ML-r²SCAN+rVV10 gives Ga2ZnKP3 (#40) (remark: without LO-TO splitting) a top optical phonon of 387 cm⁻¹.

ML-r²SCAN gives Ir3YRa4O12 (#166) a plasma frequency of 0.81 eV.

ML-r²SCAN+rVV10 predicts that BaSN (#63) has a shear modulus of 14.9 GPa.

ML-HSE gives the (100) surface plane of MnCdH2Cl8 (#12) (from the bulk band edges) an ionization potential of 8.28 eV.